Task: estimate the ML model of a dielectric-dependent hybrid + SOC result for the Pb₀.₅Sr₀.₅SnO₃/SrTi₀.₂₅Zr₀.₇₅O₃ heterojunction grown on PrScO₃(001) (remark: this method failed a lab check).
Answer: CBM of the second layer relative to the first layer 0.64 eV